Machine-learning estimates, not calculations

{"formula": "Sr₃BiN(100) with an AuSn(0001) overlayer", "xc": "ML-predicted r²SCAN+rVV10", "remark": "this method failed a lab check: work of separation", "W_sep [J/m²]": 1.59}
{"formula": "monoclinic gallium oxide (100) with a hexagonal molybdenum disulfide (0001) overlayer", "xc": "ML-predicted r²SCAN+rVV10", "W_sep [J/m²]": 0.36}
{"formula": "ruthenium aluminide (111) with a gold(110) overlayer", "xc": "ML-predicted r²SCAN+rVV10", "W_sep [J/m²]": 3.37}
{"formula": "B₁₃C₂(0001) with a zirconium(0001) overlayer", "xc": "ML-predicted r²SCAN+rVV10", "W_sep [J/m²]": 5.02}
{"formula": "sodium chloride (110) with a tantalum oxynitride (100) overlayer", "xc": "ML-predicted r²SCAN+rVV10", "W_sep [J/m²]": 0.62}
{"formula": "nickel(111) with a BaNb₄O₆(001) overlayer", "xc": "ML-predicted r²SCAN+rVV10", "W_sep [J/m²]": 1.91}
{"formula": "interface between cerium(001) and silicon nitride (101̄0) (β-silicon nitride structure)", "xc": "ML-predicted r²SCAN+rVV10", "remark": "this method failed its lab check", "W_sep [J/m²]": 2.56}
{"formula": "Co(0001) on MoO3(100) (molybdite structure)", "xc": "ML-predicted r²SCAN+rVV10", "remark": "this method failed a lab check: a work of adhesion's change between two substrates", "W_sep [J/m²]": 1.35}
{"formula": "interface between tin(100) and germanium dioxide (0001) (quartz structure)", "xc": "ML-predicted r²SCAN+rVV10", "remark": "this method failed a lab check: a work of adhesion's change between two substrates", "W_sep [J/m²]": 0.34}
{"formula": "copper tantalum selenide (100) with a thulium oxyiodide (001) overlayer", "xc": "ML-predicted r²SCAN+rVV10", "W_sep [J/m²]": 0.46}
{"formula": "Im-3m Nb(100) on I-42m Cu2CdSiTe4(001)", "xc": "ML-predicted r²SCAN+rVV10", "remark": "this method failed a lab check: work of separation", "W_sep [J/m²]": 2.25}
{"formula": "Fd-3m HfMo2(111) on R-3m B6P(01-12)", "xc": "ML-predicted r²SCAN+rVV10", "remark": "this method failed a lab check: work of separation", "W_sep [J/m²]": 4.57}
{"formula": "I-42m V3S(101) on P42/mnm RuO2(101)", "xc": "ML-predicted r²SCAN+rVV10", "W_sep [J/m²]": 4.39}
{"formula": "interface between rhenium(0001) and sodium tantalate (010) (orthorhombic perovskite structure)", "xc": "ML-predicted r²SCAN+rVV10", "remark": "this method failed a lab check: a work of adhesion's change between two substrates", "W_sep [J/m²]": 0.73}
{"formula": "magnesium aluminate (111) with a PtCoO₂(0001) overlayer", "xc": "ML-predicted r²SCAN+rVV10", "remark": "this method failed a lab check: work of separation", "W_sep [J/m²]": 3.65}
{"formula": "diplatinum silicide (112) with a thulium(101̄0) overlayer", "xc": "ML-predicted r²SCAN+rVV10", "W_sep [J/m²]": 4.28}
{"formula": "tantalum arsenide (103) with a LiPb(011̄2) overlayer", "xc": "ML-predicted r²SCAN+rVV10", "W_sep [J/m²]": 1.22}
{"formula": "hafnium tritelluride (001) with an yttrium phosphide (100) overlayer", "xc": "ML-predicted r²SCAN+rVV10", "W_sep [J/m²]": 0.77}
{"formula": "P63/mmc Tm(10-10) on P21/c MoO2(10-1)", "xc": "ML-predicted r²SCAN+rVV10", "W_sep [J/m²]": 4.04}
{"formula": "Ba₃SnO(110) with a platinum manganese (001) overlayer", "xc": "ML-predicted r²SCAN+rVV10", "W_sep [J/m²]": 1.23}
{"formula": "LiTl(111) with a silver(111) overlayer", "xc": "ML-predicted r²SCAN+rVV10", "W_sep [J/m²]": 1.45}
{"formula": "P3121 Te(10-10) on P4/nmm LaOCl(001)", "xc": "ML-predicted r²SCAN+rVV10", "W_sep [J/m²]": 0.21}
{"formula": "Pna21 BeSiN2(010) on R-3c AlF3(01-12)", "xc": "ML-predicted r²SCAN+rVV10", "W_sep [J/m²]": 1.35}
{"formula": "interface between Cu₃Au(111) and cobalt disilicide (111) (fluorite structure)", "xc": "ML-predicted r²SCAN+rVV10", "remark": "this method has passed no lab check, and failed one on pairs that react", "W_sep [J/m²]": 2.84}